Ir3Ag/amorphous ZrO2 gate stack | ML-r2SCAN (remark: a learned potential made the glass) | unrelaxed work of separation 1.2 J/m²
Sr24Nb15TeO64 (R3m, rhombohedral) | ML-HSE06 | predicted band gap 2.0 eV
Y4AlSiO8N (P21/c, monoclinic) | ML-r²SCANh | static dielectric constant 15
In2Mo3O12(01-12) surface (R-3c, rhombohedral) | ML-r2SCAN | surface energy 0.5 J/m2
WS2 homobilayer | ML-r²SCAN+rVV10 (remark: this method failed a lab check) | work of separation 0.34 J/m²
As2Te3 (C2/m, monoclinic), tellurium antisite on the arsenic site (Te_{As}) | ML-HSE06 (remark: further charges may be stable) | transition level above valence band (0/-1) 0.6 eV
CsGe2SiP3 (Pnma), P on Cs's site, in the growth that favours it most | ML-r²SCAN+rVV10 with HSE06 band edges (remark: further charges may be stable) | formation energy with Fermi level in mid gap 1.8 eV
SrTeSe2 (Pm, monoclinic), fluorine atom occupying a selenium lattice site (F_{Se}), in the growth that favours it most | ML-r²SCAN+rVV10 with HSE06 band edges (remark: further charges may be stable) | formation energy with Fermi level in mid gap 1.3 eV
WSi2(001) (molybdenum disilicide type) with an Os(0001) overlayer | ML-r²SCAN+rVV10 (remark: this method failed a lab check) | work of separation 4.8 J/m²
SiGe (84.375% Ge)/SiGe (87.5% Ge) interface, coherently strained to (001)-oriented Si | ML-HSE06 + SOC (remark: this method failed a lab check) | electron barrier from the first layer into the second 0.0 eV
Ta2O5(111) (B-type pentoxide type) with a Ru(0001) overlayer | ML-r²SCAN+rVV10 (remark: this method failed a lab check) | work of separation 1.5 J/m²
MgZnHgSe3(010) surface (Pmn21, orthorhombic) | ML-r2SCAN | ionization energy 6.1 eV
GeAlSiOxNy glass (Ge:Al:Si = 76:17:7, O:N = 62:38) | ML-r²SCAN with HSE06's shift (remark: a learned potential made the glass; this method failed a lab check) | predicted Tauc gap 3.7 eV
AlZn7Si8As15 (P4, tetragonal), arsenic antisite on the silicon site (As_{Si}) | ML-DD-RSH-CAM (remark: further charges may be stable) | transition level above valence band (+1/0) 1.1 eV
FeSn on Ge(001) | ML-r²SCAN with HSE06 band edges (remark: this method failed a lab check) | electron barrier 0.6 eV
RhPt2Ga (I41md, tetragonal) | ML-r²SCAN, from the Fermi surface | mean plasma frequency 3.9 eV
Ga0.48Hf0.28Ti0.17Al0.07O1.725 glass | ML-r²SCAN with HSE06's shift (remark: a learned potential made the glass; this method failed a lab check) | predicted Tauc gap 4.4 eV
ZnAu2F8 (P21/c, monoclinic), interstitial hydrogen (H_{i}) | ML-r²SCAN with HSE06 band edges (remark: further charges may be stable) | transition level above valence band (0/-1) 3.5 eV
Zn0.48Ga0.41W0.11O1.425 glass | ML-r²SCAN+rVV10 (remark: a learned potential made the glass) | formation energy -1.9 eV/atom
AlGaSb2(110) with a PtCoO2 overlayer | ML-r2SCAN | interface energy -3.2 J/m²
amorphous Al45Hf41Zr14 oxide | ML-r2SCAN (remark: a learned potential made the glass) | static dielectric constant 15
RbInO2(10-14) surface (R-3m, rhombohedral) | an ML model of the study of adsorption in HSE06+D4 (starting from r²SCAN's structures) | adsorption energy of H2O by HSE06+D4 -1.0 eV
Sc6Zn5Ga (Cmmm) | ML-r2SCAN | bulk modulus 83 GPa
TaB(111) (CrB type) with a Fe(110) overlayer | ML-r²SCAN+rVV10 (remark: this method failed a lab check) | work of separation 4.8 J/m²